# Values estimated by a neural network for materials that may not exist (not first-principles results)

Al₄AgPt₁₅Rh₁₀ (C2/m, no. 12) / ML-r2SCAN / reflectance (450 nm) 66.4 %
C6H9O9P3 (P-1) / ML-r²SCAN+rVV10 / electron density of states mass 6.1 m_e
La₂Ni₂N (Immm, no. 71) / ML-r2SCAN / volume 18.5 Å³/atom
ScRh₃Ge₂ (P6₃/mmc, no. 194) / ML-r2SCAN / sunlight absorbed by an opaque piece 45.4 %
Ti5V5B12 (Cmmm) / ML-r2SCAN / vibrational free energy (100 K) 88.9 meV/atom
Mg3V2O8 (R-3m) / ML-r²SCAN + SOC / r2SCAN gap with the coupling 3.69 eV
Zr₂Ir₉Ag (P4/mmm, no. 123) / ML-r2SCAN / longitudinal sound speed 5.02 km/s
Au₅Ru₄Zn (P4/mmm, no. 123) / ML-r2SCAN / unscreened plasma energy of free electrons 5.50 eV
CuZn(110) on top of TiB(101) (FeB structure) / ML-r²SCAN+rVV10 (remark: this method failed a lab check) / work of adhesion (at most twice the metal's surface energy) 3.21 J/m²
NaTaSiO₅ (C2/c, no. 15) / ML-HSE06+D3 / volume 12.2 Å³/atom
AuSiSe (Pca2₁, no. 29) / ML-r²SCAN+rVV10 / cohesive energy with spin-orbit coupling 3.90 eV/atom
SrMgCuAl₂ (Imm2, no. 44) / ML-r2SCAN / highest plasma frequency 5.60 eV